amorphous SiO2-Sc2O3-Ta2O5-Al2O3 (molar ratio 61.1:15.3:16:7.6)
functional: ML-r²SCAN
remark: a learned potential made the glass
formation energy: -3.09 eV/atom

Ca2In/O-terminated diamond(111) interface
functional: ML-r²SCAN
interfacial energy per unit area (γ_int): -4.79 J/m2

Ga5PdLa (P4/mmm)
functional: ML-r²SCAN
mean linear CTE at 300 K: 17.2 10⁻⁶/K

junction between GaP and Ga0.1875Al0.8125Sb on a (001) InAs0.6875Sb0.3125 substrate
functional: ML-HSE06+SOC
remark: this method failed a lab check
E_v(GaP) - E_v(Al0.8125Ga0.1875Sb): 0.04 eV

SnPbBaCl6 (P4/nmm)
functional: ML-r²SCAN+U
predicted energy band gap: 3.20 eV

Ga3Co8Mn4As (R-3m)
functional: ML-r²SCAN
plasma energy ħω_p: 3.13 eV

WBa2O4(100) surface (Pbam)
functional: ML-r²SCAN
WF: 2.30 eV

a-ZrO2 covered by Zr3Cr
functional: ML-r²SCAN
remark: a learned potential made the glass; this method failed a lab check
EWF: 3.71 eV

Co5NbZr6 (Immm)
functional: ML-r²SCAN
plasma energy ħω_p: 3.32 eV

junction between CdSe0.875S0.125 and AlSb on a (110) GaSb substrate
functional: ML-HSE06+SOC
remark: this method failed a lab check
E_v(CdS0.125Se0.875) - E_v(AlSb): -1.29 eV

GdNpTe4 (Imm2)
functional: ML-r²SCAN+rVV10
plasma energy ħω_p: 3.07 eV

TiInCuS4 (Imma)
functional: ML-r²SCAN
ΔH_f: -1.00 eV/atom

HfN(100)–1L-PdSe2 interface
functional: ML-r²SCAN+rVV10
unrelaxed work of separation W_sep: 3.71 J/m2

MoReFe6V8 (Pbam), paired Mo-on-V and V-on-Mo antisites, charge: 0
functional: ML-r²SCAN
formation energy of a pair of neighbouring anti-site defects: -0.21 eV

LiBe2NOF6 (Cm)
functional: ML-HSE
ε_inf: 1.88

PdGeS3 (C2/m), Co on Ge's site
functional: an ML model of the study of a defect (r²SCAN+rVV10, against HSE06's band edges)
remark: further charges may be stable
defect formation energy for a midgap Fermi level, minimized over the allowed atomic chemical potentials: 1.84 eV

amorphous Ti41Al41Zr18 oxide
functional: ML-r²SCAN with HSE06's shift
remark: a learned potential made the glass; this method failed a lab check
predicted Tauc band gap: 4.26 eV

Cs3Rb2Li10Be10H35 (P1)
functional: ML-r²SCAN
effective mass of electrons: 1.19 m0

Mo2C(010) (Pbcn) grown on YOF(0001) (R-3m)
functional: ML-r²SCAN+rVV10
remark: this method failed a lab check
ideal work of separation: 0.77 J/m2

BaCaSiO4 (P4122)
functional: ML-HSE
predicted energy band gap: 5.70 eV

Mn (I-43m), dilute Ga solute
functional: ML-r²SCAN
impurity solution energy relative to its pure element: -0.76 eV

lanthanum fluoride molybdate (C2/m)
functional: ML-r²SCAN0
predicted energy band gap: 6.75 eV

V3B4(001) (Immm)/Ge(100) (Fd-3m) Schottky contact
functional: ML-r²SCAN+rVV10 with HSE06 band edges
remark: this method failed a lab check
electron barrier height: 0.62 eV

Os(0001) on MgAl2O4(001) (spinel structure)
functional: ML-r²SCAN+rVV10
remark: this method failed a lab check
ideal work of separation: 0.87 J/m2